Values estimated by a neural network for known or invented materials (not simulated directly)

ML-DFT-r2SCAN gives monoclinic RhRuO₃ in #10 an absolute DOS spin polarization at E_F of 0.5 %. ML-r²SCAN+rVV10 shifted to the HSE06 gap gives orthorhombic C₁₄H₈Br₂O₄ in #45 a predicted energy difference ΔE (absorption onset minus band gap) of 0.070 eV. ML-r²SCAN shifted to the HSE06 gap gives monoclinic RbAuBr₄O₁₂ in #5 a birefringence (λ = 589 nm) of 0.247. ML-DFT-r2SCAN gives orthorhombic Ga₅Pt₂Sr in #71 an imaginary dielectric function ε_2 (interband only) at 1 eV of 38.0.